hexagonal BN (space group P6₃/mmc), silicon substituting for boron by ML-DD-RSH-CAM (remark: further charges may be stable) → transition level above valence band (0/-1) 4.49 eV
triclinic ordered GeSe₀.₂₅S₀.₇₅ (space group P1̄), gallium substituting for germanium by ML-r2SCAN+rVV10 with HSE06 band edges (remark: further charges may be stable) → transition level above valence band (0/-1) 0.51 eV